# Predictions of a model fitted to DFT for known or invented materials (not calculations)

crystal  symmetry  system  method  remark  result
Cs2In2GeRhO8  C2/c  300 K  ML-r²SCAN  -  percentage contribution of four-phonon processes to the scattering of heat-carrying phonons 11
TlTiBr3  C2/m  -  ML-r2SCAN+U+rVV10  -  phonon free energy at 100 K 8 meV/atom
amorphous titanium-nitrogen (47 at.% Ti and 53 at.% N)  -  -  ML-r2SCAN+rVV10  a learned potential made the glass  average coordination number 8
ScMn2Fe3B5  P-62m  -  ML-r²SCAN  -  stiffness coefficient c11 397 GPa
C28H24N2O2Cu  C2  -  ML-r2SCAN+rVV10 shifted to the HSE06 gap  -  long-wavelength refractive-index anisotropy 0.3
Ca2RuCuC  P4/mmm  -  ML-r²SCAN  -  d ln μ/d ln V of the magnetic moment μ 2.3
Sn3(N2O7)2  P-1  -  ML-r2SCAN+rVV10  -  minimum lattice thermal conductivity 0.71 W m-1 K-1
Fe2HfZrO  P4/mmm  -  ML-r²SCAN  -  max. plasma freq. 3.8 eV
Ca6Sc3AsP4S3  Pc  -  ML-r²SCAN  -  electronic band gap at the r2SCAN level without SOC 0.7 eV
SrCaNi2Bi2  P-3m1  -  ML-r²SCAN  -  stiffness coefficient c12 50 GPa
RaCo2F6  P-31m  -  ML-r2SCAN+U  -  energy separation to the next valence band of the same spin 0.01 eV
Ca2PbS3  P-3m1  -  ML-r2SCAN+rVV10 shifted to the HSE06 gap  -  long-wavelength refractive-index anisotropy 0.03
CrCoGa  P63/mmc  -  ML-r²SCAN  -  minimum plasma frequency 2.7 eV
YCr2As5  Cmcm  -  ML-r²SCAN  -  energy of cohesion 3.7 eV per atom
tetragonal TiAl3(101)/cubic ScPt3(111)  -  -  ML-r2SCAN+rVV10  -  work function difference (TiAl3 minus ScPt3) -0.5 eV
Ca2Pt4Ga3Ge  P-4m2  -  ML-r²SCAN  -  interband contribution to ε2 at 0.75 eV 63
SrCaGaBi  F-43m  -  ML-r²SCAN  -  interband contribution to ε2 at 0.5 eV 18
Cs3RbHf2O6  Ama2  -  ML-r²SCAN  -  total infrared absorption intensity 6532 km/mol
IrMo(PO4)2  I41/amd  -  ML-r2SCAN+U  -  Curie–Weiss θ -21 K
In3MoCl6  P21/c  -  ML-r2SCAN+U+rVV10  -  maximum local spin magnetic moment μ_spin within a sphere 2.1 μ_B
Y2Pt4AuP3  P-4m2  -  ML-r²SCAN  -  r.m.s. Fermi speed 4.9 ×10⁵ m/s
Ac3B5Sb2O15  P-1  300 K  ML-r²SCAN  -  median heat-carrier lifetime 8 ps
AlCrN2O8  Imm2  -  ML-HSE  -  volume magnetization μ0M 0.00 T
Y2Pd3Sn5  Cmc21  -  ML-r²SCAN  -  optical absorption per unit volume of a small spherical particle in water between 400 and 700 nm 14 μm²/μm³